Machine-learning estimates for known or invented materials (not calculations).

Q: What does ML-r²SCAN+rVV10 shifted to the HSE06 gap give for PrOCl in P4/nmm?
A: The real part of the refractive index at 589 nm with the electric field perpendicular to c is 2.0.

Task: estimate the ML-r²SCAN result for Co7Al12 in P-1.
Answer: worst-axis resistivity scaling figure of merit ρ0 × λ 38 ×10⁻¹⁶ Ω m²

Task: estimate the ML-r²SCAN result for CaTaRhAs2 in I-4m2.
Answer: elastic stiffness constant C44 6 GPa

Task: estimate the ML-r²SCAN+rVV10 result for Cmcm YSi(010) on P21/c SrNb2O6(010), fit 4.
Answer: shortest interatomic distance across the interface 2.2 angstrom